Estimates for ideal, clean interfaces

Compound  Functional  Remark  Work of separation [J m⁻²]
hexagonal WC(11-20) on top of tetragonal W₅Si₃(101)  estimated r²SCAN+rVV10  -  5.53
I4/mmm Gd2BiO2(001) on Pnma PtGe(001)  estimated r²SCAN+rVV10  -  2.53
Ccce AuSn4(010) on I4/mmm Ba2ZrO4(001)  estimated r²SCAN+rVV10  this method failed a lab check: work of separation  0.65
hexagonal Ni₃N(11-21) on top of rhombohedral RbDyS₂(0001)  estimated r²SCAN+rVV10  this method failed a lab check: work of separation  0.45